Approximate values: calculated results with some random noise added.

The approximate r2SCAN functional places the Q (diffusion) for the Mg–vacancy pair moving on the Au sublattice in fcc Au at about 0.56 eV.
The approximate HSE06 data give the association energy for EF at midgap (positive means attraction) for a pair made of S at the O position and N at the O position in wurtzite ZnO (remark: N_O–S_O can rearrange into a lower defect) as about 0.4 eV.
Note that the approximate r²SCAN with HSE06 band edges Schottky barrier Φn for ScNi deposited on Si(111) (remark: this method failed its lab check) is about -0.16 eV.
The E_CBM - E(+4/+5) that approximate HSE06 assigns to a pair made of C at the O position and C at the Al position in alpha-Al2O3 (remark: C_Al–C_O(+5) may not be converged; the host may rearrange around C_Al–C_O(+4); the host may rearrange around C_Al–C_O(+5); a level of C_Al–C_O may be missing) is about 6.6 eV.
If approximate HSE06 is used for a pair made of Ga at the Al position and C at the Al position in sapphire (Al2O3), the resulting E(+1/+2) - E_VBM is 1.16 eV.
Next is a pair made of an O interstitial and a missing Si atom in β-Si3N4 (remark: v_Si–O_i(-1) can rearrange into a lower defect; v_Si–O_i(-2) can rearrange into a lower defect; v_Si–O_i can rearrange into a lower defect), where approximate HSE06 puts the E_CBM - E(−2/−1) at about 3.43 eV.
For a pair made of Y at the Hf position and Al at the Si position in tetragonal Hf1 O4 Si1 (I4_1/amd), the E_CBM - E(−2/−1) at the approximate HSE06 level of theory is about 5.82 eV.
The short answer is that the approximate HSE06 E(−2/0) - E_VBM for a pair made of Zn at the Al position and Si at the Al position in w-AlN (remark: at or just beyond a band edge in HSE06) is 5.7 eV.
